A fitted model's guesses for known or invented materials (not calculations):

We ran ML-DFT (r2SCAN) on a solid solution of barium in cobalt at a temperature of 800 K and found that its free energy change per solute atom on segregation from the bulk to grain boundaries is -2.19 eV. We ran ML-DFT (r2SCAN) on CsCu₃Se₅Y₂ in C2/c, No. 15 and found that its hole effective mass mh* is 0.83 m_e. We ran ML-r2SCAN+rVV10 with HSE06 band edges on hexagonal WSe₂ (0001) with a trigonal Ac₂O₃ (0001) overlayer and found that its valence band offset ΔEv (positive if lower in the substrate) is -1.00 eV. When ZrTe5 in Cm is calculated with ML-r2SCAN and r2SCAN+rVV10, the ε_inf is 22.6. We ran ML-r2SCAN+rVV10 on the (10-1) surface of CsLiO₃Pb in P2₁/m, No. 11 and found that its valence band maximum below the vacuum level is 4.17 eV. When a stack of two FeBr₃ monolayers is calculated with ML-r2SCAN+rVV10 (remark: this method failed a lab check), the work of adhesion (Wad) is 0.202 J/m^2. When amorphous Si56Sr28Y16 oxynitride with 33% N is calculated with ML-hybrid DFT (HSE06) (remark: a learned potential made the glass), the estimated band gap including tail states is 4.18 eV. When Vac_Co[0] in CoInO₆Sr₃ in R-3c, No. 167 (Co-rich limit) is calculated with ML-r2SCAN+U, the energy of formation is 5.54 eV.